Machine-learning estimates, not calculations

cubic Si (111) on trigonal Mg3Sb2 (0001) was studied in ML-estimated r²SCAN+rVV10, where its interfacial work of separation equals 1.5 J/m^2.

cubic GeTe (110) on cubic PtP2 (100) was studied in ML-estimated r²SCAN+rVV10, where its interfacial work of separation equals 0.9 J/m^2.

Within ML-estimated r²SCAN+rVV10, P-43m Cu3NbS4(110) on P6222 CrSi2(10-10) is found to have an interfacial work of separation of 1.8 J/m^2.

Within ML-estimated r²SCAN+rVV10, monoclinic TaSe3 (001) on cubic Fe (111) is found to have an interfacial work of separation of 2.3 J/m^2.

cubic Laves phase LuIr2 (110) on rutile-type IrO2 (110) was studied in ML-estimated r²SCAN+rVV10, where its interfacial work of separation equals 3.4 J/m^2.

Within ML-estimated r²SCAN+rVV10, cubic CoSi2 (111) on tetragonal Cr5B3 (112) is found to have an interfacial work of separation of 5 J/m^2.

Within ML-estimated r²SCAN+rVV10, rhombohedral Sb (0001) on orthorhombic PdGe (011) is found to have an interfacial work of separation of 0.8 J/m^2.

I4/mmm NbPd3(101) on P63/mmc Sr(10-11) was studied in ML-estimated r²SCAN+rVV10, where its interfacial work of separation equals 2.7 J/m^2.

Within ML-estimated r²SCAN+rVV10, monoclinic Ni5Ge3 (100) on fcc Cu (110) is found to have an interfacial work of separation of 3.3 J/m^2.

face-centered cubic Al (110) on rhombohedral Bi2Se3 (0001) was studied in ML-estimated r²SCAN+rVV10 (remark: this method failed a lab check: work of separation), where its interfacial work of separation equals 0.5 J/m^2.

Within ML-estimated r²SCAN+rVV10, Pb(001) on W2C(111) (ζ-Fe2N structure) (remark: this method has passed no lab check, and failed one on pairs that react) is found to have an interfacial work of separation of 2 J/m^2.

Within ML-estimated r²SCAN+rVV10, F-43m CdSe(110) on Pnma CaTiO3(100) is found to have an interfacial work of separation of 0.5 J/m^2.

cubic MgAu (110) on monoclinic MgWO4 (010) was studied in ML-estimated r²SCAN+rVV10 (remark: this method failed a lab check: work of separation), where its interfacial work of separation equals 0.7 J/m^2.

tetragonal CoPt (100) on cubic CsCl (110) was studied in ML-estimated r²SCAN+rVV10 (remark: this method failed a lab check: work of separation), where its interfacial work of separation equals 0.7 J/m^2.

P4/mmm TiAl(101) on Cmcm LaRh(010) was studied in ML-estimated r²SCAN+rVV10, where its interfacial work of separation equals 2.2 J/m^2.

Within ML-estimated r²SCAN+rVV10, tetragonal CuMnAs (100) on monoclinic Ga2O3 (100) (remark: this method failed a lab check: work of separation) is found to have an interfacial work of separation of 0.8 J/m^2.

tetragonal Pt3Ge (112) on GdFeO3-type SrRuO3 (100) was studied in ML-estimated r²SCAN+rVV10, where its interfacial work of separation equals 2.6 J/m^2.

Fm-3m Li2Te(110) on I4/mmm Ca4Sb2O(001) was studied in ML-estimated r²SCAN+rVV10, where its interfacial work of separation equals 0.4 J/m^2.

Im-3m W(110) on R-3m Y2C(10-14) was studied in ML-estimated r²SCAN+rVV10, where its interfacial work of separation equals 2.9 J/m^2.

Within ML-estimated r²SCAN+rVV10, Pm-3m HfIr3(100) on Fm-3m LiF(100) (remark: this method failed a lab check: work of separation) is found to have an interfacial work of separation of 1 J/m^2.

Pnma PbBr2(001) on P4/nmm SrHCl(001) was studied in ML-estimated r²SCAN+rVV10, where its interfacial work of separation equals 0.3 J/m^2.

Within ML-estimated r²SCAN+rVV10, P21/m TaSe3(001) on Ia-3 Mg3P2(110) (remark: this method failed a lab check: work of separation) is found to have an interfacial work of separation of 0.7 J/m^2.

Sr(001) on Mo-ended Mo3Si(001) (A15 structure) was studied in ML-estimated r²SCAN+rVV10 (remark: this method has passed no lab check, and failed one on pairs that react), where its interfacial work of separation equals 1.7 J/m^2.

Within ML-estimated r²SCAN+rVV10, tetragonal YSi2 (101) on tetragonal MoO2 (100) is found to have an interfacial work of separation of 2.2 J/m^2.